hexagonal BFTe [P6₃/mmc, #194] was studied in ML-hybrid DFT (HSE06), where its reflectance below the gap equals 0.154. Within ML-DFT (r2SCAN), tetragonal intermetallic Hf₃ZrZn₄ [P4/mmm, #123] is found to have a transverse sound speed of 2.32 km/s.